Learned estimates of DFT results for possibly hypothetical materials:

Compound; Symmetry; Case; Theory; Heat of solution from its element [eV]
Cr; Fm-3m; dilute Y solute; ML-r²SCAN; 3.20
titanium; P6_3/mmc; Ge in dilute solid solution; ML-r²SCAN; -1.35